crystal  theory  remark  electron barrier [eV]
I4/mmm WSi2(001) on Pm-3m PbTiO3(100)  ML-r2SCAN+rVV10 with HSE06 band edges  this method failed a lab check  0.23
hexagonal AuSn(10-11)/monoclinic AlNbO4(001)  ML-r2SCAN+rVV10 with HSE06 band edges  this method failed a lab check  0.81
3C-Ag(111)/monoclinic LuTaO4(010)  ML-r2SCAN+rVV10 with HSE06 band edges  this method failed a lab check  0.96
cubic ScPt3(111)/orthorhombic MgGeN2(010), coincidence cell 3  ML-r2SCAN+rVV10 with HSE06 band edges  this method failed a lab check  1.99
3C-Ag(100)/orthorhombic SrCaSi(001)  ML-r2SCAN+rVV10 with HSE06 band edges  this method failed a lab check  0.49
orthorhombic Ni2Si(100)/cubic CaS(100)  ML-r2SCAN+rVV10 with HSE06 band edges  this method failed a lab check  1.15
monoclinic Nb2Se3(10-1)/tetragonal AgTaF6(102)  ML-r2SCAN+rVV10 with HSE06 band edges  this method failed a lab check  2.40
inverse perovskite Ti3AlN(100)/tetragonal InGaP2(001) [zincblende (100)]  ML-r2SCAN+rVV10 with HSE06 band edges  this method failed a lab check  0.86